Estimated by a model fitted to DFT

Compound  Functional  Remark  Work of separation [J/m²]
B6P (01-12) (R-3m) with a BaSnO3 (110) (Pm-3m) overlayer  ML-estimated r2SCAN+rVV10  -  2.88
KNdS2 (0001) (R-3m) with a Ti5Si3 (10-11) (P63/mcm) overlayer  ML-estimated r2SCAN+rVV10  this method failed a lab check: work of separation  0.55
Ba2ZnN2 (101) (I4/mmm) with a GdNbO4 (010) (C2/c) overlayer  ML-estimated r2SCAN+rVV10  -  0.5
FeNi3 (100) (Pm-3m) with a Nb3Si (100) (P42/n) overlayer  ML-estimated r2SCAN+rVV10  -  4.6
Al3Sc (111) in contact with Y-terminated YB2 (0001) (aluminium diboride structure)  ML-estimated r2SCAN+rVV10  this method has passed no lab check, and failed one on pairs that react  2.3
Sc (0001) in contact with SrMoO3 (110) (cubic perovskite structure)  ML-estimated r2SCAN+rVV10  this method has passed no lab check, and failed one on pairs that react  3.33
R-3m KErS2(10-14) on I4/mmm Cs2HgO2(110)  ML-estimated r2SCAN+rVV10  -  0.53
C2/m Al2O3(100) on Pa-3 RuS2(100)  ML-estimated r2SCAN+rVV10  -  0.49
CaTiO3 (010) (Pnma) with a CsAgO (110) (I4/m) overlayer  ML-estimated r2SCAN+rVV10  -  0.51
RbHoO2 (10-14) (R-3m) with a Te (10-10) (P3121) overlayer  ML-estimated r2SCAN+rVV10  -  0.41
CsS (101) (Immm) with a Ru2Si (010) (Pnma) overlayer  ML-estimated r2SCAN+rVV10  this method failed a lab check: work of separation  1.22
Nb3Te (111) (Pm-3n) with a Zn (0001) (P63/mmc) overlayer  ML-estimated r2SCAN+rVV10  -  3.1
P6/mmm YbSi2(11-20) on P63/mmc Ta3AlC2(0001)  ML-estimated r2SCAN+rVV10  -  3.38
P-62m TaN(11-20) on F-43m InP(110)  ML-estimated r2SCAN+rVV10  this method failed a lab check: work of separation  0.73
Sr2Sn (001) (Pnma) with a Ti3SiC2 (0001) (P63/mmc) overlayer  ML-estimated r2SCAN+rVV10  this method failed a lab check: work of separation  1.75
Si2CN4 (100) (Aea2) with a FePd (101) (P4/mmm) overlayer  ML-estimated r2SCAN+rVV10  this method failed a lab check: work of separation  1.51
Cu (100) (Fm-3m) with a HfSiS (001) (P4/nmm) overlayer  ML-estimated r2SCAN+rVV10  -  1.44
P42/mnm FeF2(001) on P42/mnm MnF2(100)  ML-estimated r2SCAN+rVV10  -  0.87
Pca21 HfO2(110) on Fm-3m PbF2(110)  ML-estimated r2SCAN+rVV10  -  1.45
Dy2O2Te (103) (I4/mmm) with a BaAgP (0001) (P63/mmc) overlayer  ML-estimated r2SCAN+rVV10  -  0.58
CsS (011) (Immm) with a Ru (10-11) (P63/mmc) overlayer  ML-estimated r2SCAN+rVV10  this method failed a lab check: work of separation  1.62
Cr (111) (Im-3m) with a ZrS (001) (P4/nmm) overlayer  ML-estimated r2SCAN+rVV10  -  1.68
Pm-3m LaSn3(100) on P-62m Pd2Si(10-10)  ML-estimated r2SCAN+rVV10  -  2.56
BP (111)B (F-43m) with an InVO4 (010) (Cmcm) overlayer  ML-estimated r2SCAN+rVV10  -  1.42
RbLaO2 (0001) (R-3m) with a CuPN2 (110) (I-42d) overlayer  ML-estimated r2SCAN+rVV10  -  0.51
P6/mmm HfB2(0001) on P63/mmc PtSb(10-10)  ML-estimated r2SCAN+rVV10  -  3.43
Lu (0001) (P63/mmc) with a Pt6Si5 (001) (P21/m) overlayer  ML-estimated r2SCAN+rVV10  -  4.59
Cmcm CrB(010) on P-31m CaSb2O6(10-12)  ML-estimated r2SCAN+rVV10  this method failed a lab check: work of separation  2.56
RbTbSe2 (0001) (R-3m) with an Y5Ge3 (0001) (P63/mcm) overlayer  ML-estimated r2SCAN+rVV10  this method failed a lab check: work of separation  0.74
TiAl (110) (P4/mmm) with a Ta (110) (Im-3m) overlayer  ML-estimated r2SCAN+rVV10  -  4.09
LiZnN (110) (F-43m) with a TmAu (110) (Pm-3m) overlayer  ML-estimated r2SCAN+rVV10  this method failed a lab check: work of separation  2.66
Pt2Si3 (0001) (P63/mmc) with a Ni3Sn4 (001) (C2/m) overlayer  ML-estimated r2SCAN+rVV10  -  2.06